Estimated by a model fitted to DFT

Calculations on the Hf3Si2(100)/Tm(0001) interface with surrogate r²SCAN+rVV10 yield a separation work of 3.04 J/m².
Calculations on Pbam Ti9Se2(010) on I4/mcm Fe2B(101) with surrogate r²SCAN+rVV10 yield a separation work of 3.24 J/m².
Calculations on the As2O5(100)/Ba2In2O5(100) interface with surrogate r²SCAN+rVV10 yield a separation work of 2.74 J/m².
With surrogate r²SCAN+rVV10, we obtain for Mo(110) on HfGeO4(001) (scheelite structure) (remark: this method failed a lab check: a work of adhesion's change between two substrates) an ideal work of separation (W_sep) of 2.42 J/m².
Calculations on the Ni3S2(01-12)/FeCo(110) interface with surrogate r²SCAN+rVV10 yield a separation work of 3.19 J/m².
With surrogate r²SCAN+rVV10, we obtain for Al3Sc(111)/N-terminated MoN(11−20) (δ-MoN type) (remark: this method has passed no lab check, and failed one on pairs that react) an ideal work of separation (W_sep) of 2.5 J/m².
With surrogate r²SCAN+rVV10, we obtain for P63/mmc AuSn(10-10) on Fm-3m Cu(111) a separation work of 2.03 J/m².
Calculations on the Ta2B(211)/ScAl3(110) interface with surrogate r²SCAN+rVV10 yield a separation work of 3.38 J/m².
Calculations on Zr(0001)/BeAl2O4(101) (olivine type) with surrogate r²SCAN+rVV10 (remark: this method failed a lab check: a work of adhesion's change between two substrates) yield an ideal work of separation (W_sep) of 2.27 J/m².
Calculations on the Hf5Ge3(10-10)/SnO2(110) interface with surrogate r²SCAN+rVV10 (remark: this method failed a lab check: work of separation) yield a separation work of 3.26 J/m².
With surrogate r²SCAN+rVV10, we obtain for the Ti2O(10-10)/RuAl(100) interface a separation work of 6.82 J/m².
Calculations on the HoRh(111)/RuAl2(101) interface with surrogate r²SCAN+rVV10 (remark: this method failed a lab check: work of separation) yield a separation work of 3.47 J/m².